Machine-learning estimates, not calculations

With estimated HSE06, we obtain for the Ag_Si-Se_Si complex in silicon (remark: shallow levels aren't counted) a thermodynamic +2/+1 level above the valence band of 0.02 eV.